Machine-learning estimates, not calculations

ThN(111) on top of Cs(110) by ML-estimated r²SCAN+rVV10 → separation work 0.8 J/m^2
P63/mmc Ti2InN(10-10) on Pnma Ni2Si(001) by ML-estimated r²SCAN+rVV10 → separation work 2.56 J/m^2
YRh2(100) on top of ThP(100) by ML-estimated r²SCAN+rVV10 → separation work 2.6 J/m^2
NbB2(10-11) on top of PtSn(10-10) by ML-estimated r²SCAN+rVV10 → separation work 1.69 J/m^2